1. amorphous 70.8SiO₂–8.4Al₂O₃–16.9GeO₂–3.9In₂O₃ (mol%): ML-r2SCAN+rVV10 (remark: a learned potential made the glass) E-modulus 66 GPa
2. P₄O₁₀ (Pc, no. 7), neutral missing O atom (v_{O}), O-rich: ML-r2SCAN meta-GGA defect formation energy 3.25 eV
3. GaTe (C2/m, no. 12), interstitial H atom (Hᵢ): an ML model of the study of a defect (r2SCAN+rVV10, against HSE06's band edges) (remark: further charges may be stable) mid-gap defect formation energy in the most favourable chemical-potential limit 1.64 eV
4. RbGeH₃ (P2₁2₁2₁, no. 19): ML-r2SCAN+rVV10 effective mass of a hole (m*_h) 1.69 m_e
5. TaNbPtAu (P4mm, no. 99): ML-r2SCAN meta-GGA formation energy -0.41 eV/atom
6. gallium nitride (10-10) with a ditantalum silicide overlayer: ML-r2SCAN with HSE06 band edges (remark: this method failed a lab check) φ_Bn 0.73 eV
7. TiNH (F-43m, no. 216): ML-r2SCAN meta-GGA formation energy -1.07 eV/atom
8. UO2(SeO4) (P-1), U on Se's site, in the growth that favours it most: ML-r2SCAN with HSE06 band edges (remark: further charges may be stable) defect formation energy at mid-gap 1.41 eV